Machine-learning estimates, not calculations

Ca2SnO4(101)/HgCdTe2(112) [zincblende (110)] interface by ML-predicted r2SCAN+rVV10 -> work of separation 0.61 J/m²